Surrogate-model predictions

1. chalcopyrite silver gallium telluride (110)/tetragonal magnesium fluoride (100) stack: ML-predicted r2SCAN+rVV10 W_sep 0.33 J/m^2
2. tetragonal V3B2(201)/cubic strontium zirconate (100) stack: ML-predicted r2SCAN+rVV10 (remark: this method failed a lab check: work of separation) W_sep 2.06 J/m^2